Output of a DFT surrogate (not first-principles results)

ML-r²SCAN run on Sc5Pt4Au in P4/mmm finished: V/N = 18.0 Å³/atom